formula	symmetry	system	functional	remark	result
Po3Mo3RuO7	F222	(001) surface	ML-r2SCAN	-	work function Φ 4.6 eV
tetragonal Si₃Ge(110) [diamond structure (100)]/cubic Si(110)	-	-	ML-r2SCAN+rVV10 with HSE06 band edges	-	valence band offset (Si₃Ge relative to Si) 0.1 eV
nickel containing dissolved antimony at 800 kelvin	-	-	ML-r2SCAN	-	ΔG_seg at grain boundaries -0.7 eV
PtS₂ monolayer/Sc(0001) interface	-	-	ML-r2SCAN+rVV10	-	work of separation without relaxation 5.4 J m⁻²
Sr2SnO4	P42/mbc	-	ML-r2SCAN	-	electron effective mass m* 0.4 mₑ
CeTaBi	P-62m	(11-21) surface	ML-RPBE	-	*CO adsorption energy ΔE from RPBE -2.5 eV
two-layer Ni₂SbSe₂ slab	-	-	ML-r2SCAN+rVV10	this method failed a lab check	work of adhesion (W_ad) 0.49 J m⁻²
CuLuSe₂	P3m1	-	ML-r2SCANh	without LO-TO splitting	highest Γ-point phonon frequency 212 cm-1
ordered Ga₀.₇₅Al₀.₂₅Sb	I4̄2m	Ga self-interstitial, in the growth that favours it most	ML-r2SCAN+rVV10 with HSE06 band edges	further charges may be stable	midgap formation energy 1.9 eV
TaC2O6	Imma	-	ML-r2SCAN+rVV10	-	ΔE_f -2.0 eV/atom
Cs7Ce3Cd2Ag3Se13	P21/m	-	ML-r2SCAN	-	predicted electronic band gap 0.5 eV
amorphous As15Si9Se76	-	-	ML-r2SCAN+rVV10	a learned potential made the glass	density 4.0 g cm⁻³
AgSc₃BaTe₃S₃	Cmcm	-	ML-HSE06+D3	-	ΔE_f -1.7 eV/atom
film of Sc₂Pt on GaN(101̄0)	-	-	ML-r2SCAN with HSE06 band edges	this method failed a lab check	n-SBH 0.8 eV
CrVAlN	Amm2	-	ML-r2SCAN	-	average linear thermal expansion coefficient at room temperature 9 10⁻⁶/K
K₂RbH₃	P3̄m1	-	ML-r2SCAN+rVV10	-	electron effective mass m* 0.5 mₑ
PtW on amorphous HfO2	-	-	ML-r2SCAN	a learned potential made the glass	ideal work of separation with unrelaxed surfaces 2.4 J m⁻²
ZrNiBi₂O₆	P2₁/c	-	ML-r2SCAN+U	-	rigidity modulus 66 GPa
C₁₂H₁₂ZnO₆	C222₁	-	ML-r2SCAN+rVV10	-	electron effective mass m* 5 mₑ
Ag₁₆Ga₉Mg₄Ca₈Ge₃	P6₃/mmc	-	ML-HSE06	-	predicted electronic band gap 0.0 eV
ErKO₂	R3̄m	F at the O position, in the growth that favours it most	ML-r2SCAN with HSE06 band edges	further charges may be stable	midgap formation energy 0.0 eV
amorphous SiO₂/HfO₂ stack with an oxide layer whose cations are 50% samarium and 50% scandium	-	-	ML-r2SCAN	a learned potential made the glass; this method failed a lab check; the HfO2 is largely crystalline	change in threshold voltage -0.33 V
V8Co32Cu21Ru3	Ima2	-	ML-r2SCAN, from the Fermi surface	-	average plasma frequency 2.3 eV
ordered NbTe₁.₅S₀.₅	P3m1	-	ML-HSE06	-	predicted electronic band gap 0.0 eV